crystal; functional; result
KF (100) (Fm-3m) covered by BaMg₂Sb₂ (0001) (P-3m1); ML-r2SCAN+rVV10 with HSE06 band edges; hole barrier from BaMg₂Sb₂ into KF 6.42 eV
Pbca HfO2(001) on I23 Bi12GeO20(100); ML-r2SCAN+rVV10 with HSE06 band edges; hole barrier from HfO₂ into Bi₁₂GeO₂₀ -0.99 eV
SrTiO₃ (100) (Pm-3m) covered by Te (10-10) (P3₁21); ML-r2SCAN+rVV10 with HSE06 band edges; hole barrier from Te into SrTiO₃ 2.19 eV
ZnSe₂ (100) (Pa-3) covered by InP (100) (F-43m); ML-r2SCAN+rVV10 with HSE06 band edges; hole barrier from InP into ZnSe₂ -0.50 eV